# Values estimated by a neural network for known or invented materials

Within an ML model of the study of adsorption in HSE06 (starting from r2SCAN's structures), a (101)-oriented surface of Er6Tc2Os in #7 is found to have a ΔE_Cl* (HSE06) of -2.96 eV. In2GaSb3 in #119 was studied in ML-r2SCAN+rVV10, where its bulk modulus B_0 equals 48.3 GPa. Within ML-r2SCAN with HSE06 band edges, the PtSn4/Cd2SeTe(001) interface (remark: this method failed a lab check) is found to have a Schottky barrier height for electrons of 0.02 eV. Al47TeNb16 in I4/mmm was studied in ML-GGA-PBEsol, where its shear modulus equals 101 GPa. Within ML-r2SCAN+rVV10, Zr2CoSbGe2 in #156 is found to have a predicted energy band gap of 0.00 eV. amorphous Ti61Mo39 was studied in ML-r²SCAN (remark: a learned potential made the glass), where its mass density equals 6.68 g/cm3. a LiCl(100) (Fm-3m)/AlGaAs2(112) (P-4m2) [zincblende (110)] heterostructure, fit 3 was studied in ML-r2SCAN+rVV10 with HSE06 band edges, where its valence band offset (film relative to the substrate) equals -3.70 eV. The (130) surface of CeZnTi3N6 in Cmc21 was studied in ML-r²SCAN, where its E_vac − E_VBM equals 4.26 eV. Sc3AsO6 in P3 was studied in ML-r²SCAN, where its isotope-pure κ_ph at T = 300 K, averaged over directions (BTE, r2SCAN) equals 4.1 W/m·K. the ZrNi3/ZnSe(110) interface was studied in ML-r²SCAN, where its interfacial energy σ equals 0.81 J/m2. A Te vacancy (VTe) in BaMgTe2 in #140 was studied in ML-DD-RSH-CAM (remark: further charges may be stable), where its ε(+/0) − E_v equals 1.78 eV. Within ML-r2SCAN+rVV10, (SnO2)0.505(HfO2)0.29(In2O3)0.075(WO3)0.129 glass (remark: a learned potential made the glass) is found to have a mass density of 7.37 g/cm3. SrCl2·2H2O in #15 was studied in ML-r2SCAN+rVV10 (remark: without LO-TO splitting), where its highest Γ-point phonon frequency equals 3691 cm^-1. Within ML-HSE06 with spin–orbit coupling, InAs0.125P0.875/In0.6875Al0.3125As on GaAs(001) (remark: this method failed a lab check) is found to have a valence band offset (first layer relative to the second layer) of -0.28 eV. K2GeO3 in Cmc21 was studied in ML-r2SCAN, quasi-harmonic to first order, where its average linear CTE at 300 K (r2SCAN) equals 19.9 ×10⁻⁶ K⁻¹. ZrO2(110) (polar orthorhombic hafnia structure) with an Al(001) overlayer was studied in ML-r2SCAN+rVV10 with HSE06 band edges, where its Schottky barrier height for electrons equals 1.30 eV. Within ML-r2SCAN+rVV10, amorphous Hf69Sr16Si12W3 oxide (remark: a learned potential made the glass) is found to have a mass density of 7.62 g/cm3. The (001) surface of CrAu3 in C2/m was studied in ML-r²SCAN, where its electron work function equals 4.79 eV. Within ML-RPBE, a (111)-oriented surface of NdCoC2 in #38 is found to have a RPBE adsorption energy of O of -1.14 eV. Within ML-r2SCAN+rVV10, N2S3Br2 in #4 is found to have a predicted energy band gap of 1.61 eV. A dilute Ir solute in Ca in Im-3m was studied in ML-r²SCAN, where its impurity solution energy relative to its pure element equals -0.16 eV. A (01-1)-oriented surface of C26H34N4O6S2 in #2 (from the bulk band edges) was studied in ML-HSE, where its E_vac − E_VBM equals 5.88 eV. (Nb2O5)0.61(B2O3)0.18(Y2O3)0.11(P2O5)0.1 glass was studied in ML-r2SCAN with HSE06's shift (remark: a learned potential made the glass; this method failed a lab check), where its predicted Tauc gap energy E_T equals 4.32 eV. (SiO2)0.582(Al2O3)0.284(Sc2O3)0.135 glass was studied in ML-r²SCAN (remark: a learned potential made the glass), where its predicted energy gap including band tails equals 4.29 eV. AlSb(110) (F-43m) on CuInSe2(110) (I-42d) was studied in ML-r2SCAN+rVV10 (remark: this method failed a lab check), where its ideal work of separation equals 1.04 J/m2. Within ML-r2SCAN+rVV10 with HSE06 band edges, Se on F's site in SnF4 in I4/mmm (remark: further charges may be stable) is found to have an ε(0/-) − E_v of 4.58 eV. a-MgTiO3 on SiGe was studied in ML-r2SCAN with hybrid band edges (remark: a learned potential made the glass; this method failed a lab check), where its ΔE_c (insulator relative to the semiconductor) equals 1.16 eV. Ga0.62Ta0.38O0.77N0.74 glass was studied in ML-r²SCAN (remark: a learned potential made the glass), where its total dielectric constant (electronic + ionic) equals 17.1. MnCrSiO4 in #63 was studied in ML-r²SCAN, where its predicted energy band gap equals 1.60 eV. Mn2Ni in #62 was studied in ML-GGA-PBEsol, where its intrinsic resistivity at 300 K equals 65 μΩ·cm. AcNb3Al3InO14 in #82 was studied in ML-HSE, where its predicted energy band gap equals 3.56 eV. Within ML-r²SCAN, NbPt7Ge2 in #139 is found to have a plasma energy of 3.70 eV.